Estimates from a network trained on simulations for known or invented materials (not simulated directly).

Task: estimate the ML-DFT (r2SCAN) result for Zn in Co at 600 K.
Answer: free energy of segregation to grain boundaries -0.15 eV

Task: estimate the ML-r2SCAN+rVV10 result for 1L lead iodide/niobium(100).
Answer: unrelaxed work of separation 2.57 J/m²

Q: What does ML-DFT (r2SCAN) give for Al3GaAgIO10 (P-1)?
A: The electronic permittivity is 3.83.

Q: What does ML-DFT (r2SCAN) give for Sr3B2N4 (P21)?
A: The shear modulus is 29.8 GPa.

Q: What does ML-DFT (r2SCAN) give for Co/La site exchange in orthorhombic LaCoAs2 (Cmmm, orthorhombic) (charge: 0)?
A: The energy to exchange two nearby atoms is 4.74 eV.

Task: estimate the ML-DFT (r2SCAN) result for Si0.8Sc0.15Mg0.05Ox glass (remark: a learned potential made the glass).
Answer: formation energy -3.01 eV/atom

Task: estimate the ML-r2SCAN+rVV10 result for a (0 0 1) slab of triclinic C18H16CoN6O2S2 (P-1, triclinic).
Answer: surface energy 0.13 J/m2

Q: What does ML-hybrid DFT (HSE06) give for the (100) surface of Na2VO2(PO4) (C2/m) (from the bulk band edges)?
A: The ionization energy is 7.53 eV.

Q: What does ML-HSE06+SOC give for a Ge1−xSnx (x = 0.09375)/Si1−xGex (x = 0.71875) heterostructure on a (110) GaAs substrate (remark: this method failed a lab check)?
A: The electron barrier from the first layer into the second is 0.12 eV.

Q: What does ML-DFT (r2SCAN) give for an Au3Cu/aluminum phosphide (001) Schottky contact?
A: The interface energy is 0.59 J/m².

Q: What does ML-DFT (r2SCAN) give for cubic Al7Co12Ni5 (P-43m, cubic)?
A: The bulk modulus is 184 GPa.

Q: What does ML-r2SCAN+rVV10 with HSE06 band edges give for 1L WSi2N4/antimony(0001) (remark: this method failed a lab check)?
A: The electron barrier is 1.22 eV.

Task: estimate the ML-DFT (r2SCAN) result for TlCdPtTaO6 (F-43m).
Answer: energy of formation -1.61 eV/atom

Task: estimate the ML model of a dielectric-dependent hybrid+SOC result for PbTiO3/NaNbO3 on KTaO3(001) (remark: this method failed a lab check).
Answer: hole barrier from the first layer into the second 1.01 eV

Q: What does ML-HSE06+SOC give for an In0.75Al0.1875Ga0.0625As/In0.125Ga0.875As0.25Sb0.75 heterostructure on a (001) In0.625Ga0.375Sb substrate (remark: this method failed a lab check)?
A: The electron barrier from the first layer into the second is 0.25 eV.

Task: estimate the ML-r2SCAN with HSE06's shift result for Hf0.69Sc0.16Y0.15O1.84 glass (remark: a learned potential made the glass; this method failed a lab check).
Answer: predicted Tauc gap 5.48 eV